Estimated by a model fitted to DFT

ML-estimated r2SCAN+rVV10 run on Im-3m Na(100) on R-3m PtCoO2(0001) finished: work of separation = 3.53 J/m²
ML-estimated r2SCAN+rVV10 run on film of Cs2S3(110) on AlP(111)A finished: work of separation = 0.52 J/m²
ML-estimated r2SCAN+rVV10 run on film of Ni3Sn4(100) on TaN(10-10) (P-62m) finished: work of separation = 3.86 J/m²
ML-estimated r2SCAN+rVV10 run on film of SiC(110) (F-43m) on CdAs2O6(10-10) finished: work of separation = 2.99 J/m²
ML-estimated r2SCAN+rVV10 run on film of GdNbO4(110) on TlI(001) finished: work of separation = 0.53 J/m²
ML-estimated r2SCAN+rVV10 run on film of RuAl(110) on Ca4As2O(001) (remark: this method failed a lab check: work of separation) finished: work of separation = 1.45 J/m²
ML-estimated r2SCAN+rVV10 run on Li(110) on YSi(111) (CrB structure) (remark: this method has passed no lab check, and failed one on pairs that react) finished: work of separation = 1.37 J/m²
ML-estimated r2SCAN+rVV10 run on Pm-3n V3Si(100) on I-42m V3S(100) finished: work of separation = 4.87 J/m²
ML-estimated r2SCAN+rVV10 run on film of ZrIr3(100) on Ru(0001) finished: work of separation = 5.35 J/m²
ML-estimated r2SCAN+rVV10 run on film of V(110) on VIr3(110) finished: work of separation = 6 J/m²
ML-estimated r2SCAN+rVV10 run on film of CuSe2(001) on RbTmS2(10-11) (remark: this method failed a lab check: work of separation) finished: work of separation = 0.62 J/m²
ML-estimated r2SCAN+rVV10 run on film of Hf2Si(101) on SrMg2N2(0001) (remark: this method failed a lab check: work of separation) finished: work of separation = 2.11 J/m²
ML-estimated r2SCAN+rVV10 run on P6/mmm SrAg5(0001) on Pnnm OsP2(001) (remark: this method failed a lab check: work of separation) finished: work of separation = 2.32 J/m²
ML-estimated r2SCAN+rVV10 run on film of ZrGe2(021) on Re(0001) finished: work of separation = 3.29 J/m²
ML-estimated r2SCAN+rVV10 run on film of NbB2(10-11) on Hf2N2S(0001) (remark: this method failed a lab check: work of separation) finished: work of separation = 1.66 J/m²
ML-estimated r2SCAN+rVV10 run on Fdd2 Ba3P4(010) on Fddd RuAl2(001) finished: work of separation = 1.24 J/m²
ML-estimated r2SCAN+rVV10 run on P4132 Ta3Al2C(110) on P21/m HfS3(001) (remark: this method failed a lab check: work of separation) finished: work of separation = 2.22 J/m²
ML-estimated r2SCAN+rVV10 run on film of Cr5B3(112) on Ba2PbO4(112) (remark: this method failed a lab check: work of separation) finished: work of separation = 3.53 J/m²
ML-estimated r2SCAN+rVV10 run on film of Au(100) on XeIF7(001) (remark: this method failed a lab check: work of separation) finished: work of separation = 0.22 J/m²
ML-estimated r2SCAN+rVV10 run on Fm-3m PbSe(100) on R3m GeTe(11-20) finished: work of separation = 0.44 J/m²
ML-estimated r2SCAN+rVV10 run on film of Sc5Ge3(10-10) on Cd(0001) finished: work of separation = 2.04 J/m²
ML-estimated r2SCAN+rVV10 run on film of MgCu2(111) on Si2N2O(010) (remark: this method failed a lab check: work of separation) finished: work of separation = 2.83 J/m²
ML-estimated r2SCAN+rVV10 run on film of RbSmO2(10-11) on SnS2(0001) finished: work of separation = 0.45 J/m²
ML-estimated r2SCAN+rVV10 run on C2/m Ga2O3(100) on P212121 BaGeO3(001) finished: work of separation = 1.09 J/m²